Approximate values from a learned model

Q: What does ML-r²SCAN+rVV10 give for the Ni(100)/1L-BiOBr contact?
A: The Wad (unrelaxed) is 0.70 J/m2.

Task: estimate the ML-r²SCAN+U result for CoO2H (P21/c).
Answer: shear modulus of elasticity 90 GPa

Task: estimate the ML-HSE06 + spin-orbit coupling result for Al0.625Ga0.375As0.125P0.875/Si0.0625Ge0.9375 on Ge(001) (remark: this method failed a lab check).
Answer: valence-band edge of Al0.625Ga0.375As0.125P0.875 above that of Si0.0625Ge0.9375 -1.14 eV

Q: What does ML-r²SCAN+rVV10 give for amorphous Zn28S38Te34 (remark: a learned potential made the glass)?
A: The dens. is 4.49 g/cc.

Task: estimate the ML-r²SCAN+rVV10 result for monolayer WSi2N4 on Ni(100).
Answer: Wad (unrelaxed) 0.78 J/m2

Task: estimate the ML-r²SCAN+rVV10 result for amorphous 30.7Ta2O5–48.4SiO2–20.9TiO2 (mol%) (remark: a learned potential made the glass).
Answer: Young's modulus (Y) 79 GPa

Q: What does ML-DFT-r2SCAN give for the (111) face of CoNb2MnMg2Y6 (P4/mmm)?
A: The oxygen adsorption energy calculated with the r²SCAN functional is -3.37 eV.

Task: estimate the ML-DFT-r2SCAN result for Sc6SeO12 (R-3).
Answer: effective mass (holes) 4.2 m0